Wherever a method is named below, the value is a machine-learned estimate of what it would give, not a calculation or measurement. Some random noise has been added.

The surrogate r2SCAN number for the relaxed work of separation (cost per unit area of detaching the film, with the impurity on the more favourable face) of the Bi(0001)-on-fluorite-type ThO2(111) interface carrying 13.2 atoms of H per square nanometre (remark: not checked against measurements) is about 0.1 J/m².
For Zn(0001) in contact with ζ-Fe2N-type W2C(101) across an interface containing an amount of Cl equivalent to 1/4 ML (remark: this method has passed no lab check, and failed one on pairs that react), the work of separation expected from surrogate r2SCAN+rVV10 is about 1.3 J/m².
Result for Ga(010) on rutile-type MgF2(100) with 1.3e15 atoms/cm² of O between them (remark: not checked against measurements), surrogate r2SCAN level, film-substrate work of separation (including relaxation, with the impurity remaining on the surface where it is more stable): 0.7 J/m2.
Going by surrogate r2SCAN, the dopant segregation energy (best interface site relative to the semiconductor interior, negative if the interface is preferred) for the Pt/Ge(110) interface with a substitutional Mg atom (remark: an idealized interface) should be about -2.4 eV.
Using surrogate r2SCAN+rVV10, we find that the work of separation (relaxed separated slabs minus the joined interface, per unit area, with the impurity on its preferred side) for an overlayer of Ag(001) on scheelite-type HfGeO4(001) with 4.3e14 atoms/cm² of F at the buried interface (remark: this method failed a lab check: a work of adhesion's change between two substrates) is about 1.3 J/m².
What does surrogate r2SCAN give for the interfacial segregation energy (energy at the preferred interface site, taking the semiconductor interior as zero) of the Ga-on-Si substitution placed at the IrGe-on-Si(111) interface (remark: an idealized interface)? about -0.77 eV.
The surrogate r2SCAN functional places the segregation energy (dopant energy at the best interface site minus that inside the semiconductor) for interstitial O at the buried interface of FeCo2Si-covered Si(110) (remark: an idealized interface) at -0.5 eV.
According to surrogate HSE06, the defect-pair binding energy for a pair of adjacent defects in BAs (F-43m) comprising one Ti atom in an interstitial position and S substituting for As (remark: all defects neutral) equals about 1.01 eV.
Surrogate HSE06 cumulative binding energy for a vacancy with one B and two S on neighbouring lattice sites in silicon (remark: all defects neutral): 6.1 eV.
Within surrogate HSE06, the neutral-pair binding energy (positive when the pair is more stable than its separate neutral parts) for a defect pair in Ge (Fd-3m) with substitutional Fe on the Ge site next to one Ni atom in an interstitial position comes to 1.27 eV.
The relaxed film-substrate work of separation that surrogate r2SCAN+rVV10 assigns to a layer of Ni(111) on a substrate of rhombohedral trifluoride-type AlF3(11-20) with an amount of B equivalent to 0.57 ML sandwiched between them (remark: this method failed a lab check: a work of adhesion's change between two substrates) is 0.4 J/m2.
For the total cluster binding energy of a vacancy with four Mg on neighbouring lattice sites in Ge (Fd-3m) (remark: all defects neutral), surrogate HSE06 yields 3.9 eV.
The surrogate r2SCAN+rVV10 relaxed interfacial work of separation for a film of Ir(111) on orthorhombic perovskite-type CaSnO3(001) with 10.1 atoms/nm² of H at the interface (remark: this method failed a lab check: a work of adhesion's change between two substrates) is 1.1 J/m².
For a vacancy left by a missing Cd atom and Ta at an interstitial site side by side in zinc-blende CdTe, the surrogate HSE06 neutral-state binding energy is 3.68 eV.
At the surrogate HSE06 level, the pair binding strength (energy by which the neutral pair lies below its separate neutral constituents) for a single Cr interstitial and the Ti-on-W substitution on neighbouring sites in WS2 (P63/mmc) is about 2.08 eV.
In this work, the work of separation after relaxation for Cu(111) on B-ended rhenium diboride-type ReB2(0001) with Cl at an areal density of 3.9 nm^-2 between them (remark: this method has passed no lab check, and failed one on pairs that react) at the surrogate r2SCAN+rVV10 level is 0.5 J/m².
